Machine-learning estimates, not calculations

bixbyite Y2O3, complex of a Lu_Y substitution and S at an O site by ML-predicted HSE06 (remark: shallow levels aren't counted) → E(-1/-2) − E_VBM 5.54 eV
tetragonal SrTiO3, H at an interstitial site in the first coordination shell of a single Fe atom replacing Ti by ML-estimated HSE06 (remark: shallow levels aren't counted) → (+3/+2) level measured from the valence band maximum 0.39 eV
α-quartz SiO2, complex of Na replacing a Si atom and an extra, interstitial Li atom by surrogate HSE06 (remark: shallow levels aren't counted) → position of the 0/-1 level above the VBM 2.3 eV
zinc-blende AlAs, single Ag atom replacing Al in the first coordination shell of interstitial H by ML-estimated HSE06 (remark: shallow levels aren't counted) → -1/-3 charge-state transition energy above the VBM 2.06 eV
corundum (Al2O3), complex of La on the Al site and a Ni_i interstitial by ML-HSE06 (remark: shallow levels aren't counted) → ε(+1/0) − E_V 4.41 eV
anatase TiO2 (space group I41/amd), substitutional In on the Ti site directly beside a vacancy on the Ti sublattice by estimated HSE06 (remark: shallow levels aren't counted) → transition level for -1/-5 relative to the VBM 1.97 eV
3C-SiC (space group F-43m), interstitial Cu next to interstitial K by ML-estimated HSE06 (remark: shallow levels aren't counted) → ε(+2/0) above the valence band maximum 1.68 eV
cubic Sc2O3 (space group Ia-3), 1NN complex of Sr at a site normally held by Sc with C substituting for O by ML-HSE06 (remark: shallow levels aren't counted) → location of ε(+1/0) above the valence band edge 3.21 eV
cubic InP (space group F-43m), C on the P sublattice in the first coordination shell of one Ga atom in place of a host P atom by ML-estimated HSE06 (remark: shallow levels aren't counted) → position of the +1/0 level above the VBM 0.36 eV
B4 ZnO, bromine in place of one oxygen atom next to a V_O vacancy by ML-estimated HSE06 (remark: shallow levels aren't counted) → (+3/+1) level measured from the valence band maximum 1.17 eV
beta-gallium(III) oxide, Al-for-Ga substitution next to interstitial vanadium by ML-DFT-HSE06 (remark: shallow levels aren't counted) → transition level above valence band (+2/+1) 3.2 eV
InGaZnO4 (space group P2/m), Hf on Ga's site next to a vacancy of In, an ordered alloy by surrogate HSE06 (remark: shallow levels aren't counted) → ε(-1/-2) − E_V 1.24 eV
wurtzite GaN, K atom at an interstitial site beside Ca replacing a Ga atom by surrogate HSE06 (remark: shallow levels aren't counted) → (+1/0) level measured from the valence band maximum 0.21 eV
bulk 2H-MoS2, Li_Mo-N_S complex by ML-predicted HSE06 (remark: shallow levels aren't counted) → -1/-2 level relative to the VBM 0.76 eV
2H-AlN, interstitial Cl atom and the B_Al substitutional defect side by side by surrogate HSE06 (remark: shallow levels aren't counted) → +1/0 level relative to the VBM 3.11 eV
bulk 2H-WSe2, complex of substitutional Mo on the W sublattice and Na on the W site by ML-predicted HSE06 (remark: shallow levels aren't counted) → E(-3/-4) − E_VBM 1.38 eV